{"formula": "CoNi8Sn14GeO39", "sg": "Cc", "xc": "ML-r2SCAN+U", "remark": "without LO-TO splitting", "highest optical phonon frequency at Γ [cm⁻¹]": 715}
{"formula": "AgCoF6In", "sg": "P4_2nm", "xc": "ML-DFT-r2SCAN", "remark": "without LO-TO splitting", "highest optical phonon frequency at Γ [cm⁻¹]": 504}
{"formula": "6H-perovskite Ba3MgO9Sb2", "xc": "ML-r2SCANh", "remark": "without LO-TO splitting", "highest optical phonon frequency at Γ [cm⁻¹]": 775}
{"formula": "Ni3O8Te", "sg": "R-3m", "xc": "ML-r2SCAN+U+rVV10", "remark": "without LO-TO splitting", "highest optical phonon frequency at Γ [cm⁻¹]": 681}
{"formula": "LiO2Sc", "sg": "R-3m", "xc": "ML-r2SCANh", "remark": "without LO-TO splitting", "highest optical phonon frequency at Γ [cm⁻¹]": 590}
{"formula": "NaBiFeNbO6", "sg": "R3", "xc": "ML-r2SCAN+U", "remark": "without LO-TO splitting", "highest optical phonon frequency at Γ [cm⁻¹]": 804}
{"formula": "Li3TiBr6", "sg": "P21/c", "xc": "ML-r2SCAN+U", "remark": "without LO-TO splitting", "highest optical phonon frequency at Γ [cm⁻¹]": 318}
{"formula": "Cr3Al", "sg": "P6/m", "xc": "ML-DFT-r2SCAN", "remark": "without LO-TO splitting", "highest optical phonon frequency at Γ [cm⁻¹]": 347}